ML estimates for materials that may not exist:

Mo2N5Ti3 [C2/m, #12] / ML-DFT-r2SCAN / formation energy -1.3 eV/atom
HfMgMnSn [Pmmm, #47] / ML-DFT-r2SCAN / predicted band gap 0.0 eV
crystalline TaYN2 on amorphous ZrO2 with 4.5 O/nm² between them / ML-DFT-r2SCAN (remark: a learned potential made the glass) / unrelaxed work of separation 4.8 J/m²
Sr3O2 [I41md], (110) surface / ML-r2SCAN+rVV10 / surface energy 0.5 J/m2
W2B (101) on CrI3 (0001) / ML-r2SCAN+rVV10 with HSE06 band edges (remark: this method failed a lab check) / electron barrier 0.5 eV
C7H12O4 [C2, #5] / ML-DFT-r2SCAN / static dielectric constant 3.7
Gd2HfMgO6 [P21/c, #14], neutral Mg vacancy, Mg-rich regime / ML-DFT-r2SCAN / formation energy 9.4 eV
As2Si2Te2Zr [P-3m1, #164] / ML-DFT-HSE06 / predicted band gap 0.1 eV
Cu2HgSe2SiTe2 [C2, #5], H in an interstitial position / an ML model of the study of a defect (r2SCAN+rVV10, against HSE06's band edges) (remark: further charges may be stable) / defect's formation energy in mid-gap, under the growth that favours it 1.6 eV
BeO4Zn3 [Pmn21, #31] / ML-DFT-HSE06 / electronic permittivity 3.5
CaRuS4 [P3221, #154] / ML-r2SCAN and HSE06 / static dielectric constant 16
ordered BaTe0.5S0.5 [P-4m2, #115], neutral S vacancy, S-rich regime / ML-r2SCAN+rVV10 / formation energy 5.0 eV
CuPdSnS4 [Imma], (101) surface / ML-DFT-r2SCAN / surface energy 0.5 J/m2
PbTb2Te4 [P2/m] / ML-r2SCAN+rVV10 (remark: 4f levels left out) / predicted band gap 1.4 eV
GaO2Sr3 [I4/mcm, #140], (1 0 1) face / ML-DFT-r2SCAN / work function 2.4 eV
Ni3Ti5 [P63/mcm, #193] / ML-DFT-r2SCAN / resistivity at 300 K 152 μΩ cm
La2Sc2Te2As7 [Pbcm] / ML-DFT-r2SCAN / plasma frequency 3.8 eV
TiPt8/Ga2AsSb (110) stack / ML-r2SCAN with HSE06 band edges (remark: this method failed a lab check) / electron barrier 0.2 eV
amorphous 75.3ZnO–17.2SiO2–7.5Ga2O3 (mol%) / ML-r2SCAN+rVV10 (remark: a learned potential made the glass) / formation energy -1.9 eV/atom
Li6NbO48Sb17 [C2/m, #12] / ML-DFT-HSE06 / predicted band gap 3.1 eV
Al2MoN4 [Im-3m, #229] / ML-DFT-r2SCAN / formation energy -0.7 eV/atom
Cd3Zn5Cl16 [Cmc21], (110) surface / ML-DFT-r2SCAN / ionization potential 7.7 eV
Se8Sn2Zr3 [C2/m, #12], Pr dopant on a Sn site / ML-DFT-HSE06 (remark: further charges may be stable; 4f levels left out) / transition level above valence band (+1/0) 0.9 eV
CuRh2Ti [P42/mmc, #131], (0 0 1) face / ML-DFT-r2SCAN / surface energy 2.4 J/m2